Ir22Ta7Zn7 (C2/m), (441) face
functional: ML-RPBE
H adsorption energy (RPBE): -0.60 eV